# Values estimated by a neural network

1. La3OsO7 (Cmcm, #63): ML-r2SCAN formation enthalpy -3.0 eV atom⁻¹
2. cubic CaS(100)/cubic Y3Al5O12(100) heterostructure: ML-r²SCAN+rVV10 with HSE06 band edges valence band offset of CaS with respect to Y3Al5O12 2.2 eV
3. a-B2O3–SiO2–Al2O3 (56 mol% B2O3, 40 mol% SiO2, 4 mol% Al2O3): ML-r²SCAN+rVV10 (remark: a learned potential made the glass) density (d) 2.0 g/cm^3
4. InP/In0.125Ga0.875As0.125Sb0.875 on GaAs(001): ML-HSE06 + SOC (remark: this method failed a lab check) conduction band offset of In0.125Ga0.875As0.125Sb0.875 with respect to InP 0.2 eV
5. VSbO5 (P-1): ML-r2SCAN formation enthalpy -1.9 eV atom⁻¹
6. Cs3Rb2Mg2AgPb2 (P21/m, #11): ML-r2SCAN estimated band-gap energy 0.4 eV
7. Pd3Cu (Cmmm, #65), (111) surface plane: ML-PBEsol work function Φ 5.2 eV
8. YIr2Si2 (P4/nmm), (111) surface: ML-r2SCAN work function Φ 4.3 eV
9. Ag24Se4S7O (C2/m): ML-r2SCAN electronic contribution to the dielectric constant from r2SCAN 9
10. monolayer HfSe2 on PdTe2: ML-r²SCAN+rVV10 energy per unit area to separate the interface into unrelaxed slabs 0.3 J/m2
11. amorphous Ti81Co19 oxide: ML-r²SCAN+rVV10 (remark: a learned potential made the glass) Young's modulus (Y) 120 GPa
12. Na2NiO2 (Immm, #71): ML-r²SCAN+U and HSE06 electronic contribution to the dielectric constant 3.4